A fitted model's guesses (not calculations).

ML-DFT-HSE06 run on amorphous Ga21Sb55S24 (remark: a learned potential made the glass) finished: estimated band gap excluding tail states = 1.47 eV
ML-r2SCAN+D3 run on amorphous As55Te45 (remark: a learned potential made the glass) finished: estimated band gap excluding tail states = 1.03 eV
ML-DFT-r2SCAN run on amorphous Si80Al20 oxide (remark: a learned potential made the glass) finished: estimated E_g including tail states = 4.99 eV
ML-DFT-HSE06 run on amorphous Ge27La26S47 (remark: a learned potential made the glass) finished: estimated band gap excluding tail states = 2.71 eV
ML-DFT-HSE06 run on amorphous 38.9Al2O3–38.9MgO–22.2SiO2 (mol%) (remark: a learned potential made the glass) finished: estimated E_g including tail states = 5.10 eV
ML-DFT-HSE06 run on amorphous Sb21Si9Te70 (remark: a learned potential made the glass) finished: estimated band gap excluding tail states = 1.30 eV
ML-DFT-r2SCAN run on amorphous Si0.82Sc0.18O1.413N0.331 (remark: a learned potential made the glass) finished: estimated E_g including tail states = 3.45 eV
ML-DFT-HSE06 run on amorphous Si62Sr21Al17 oxide (remark: a learned potential made the glass) finished: estimated E_g including tail states = 5.51 eV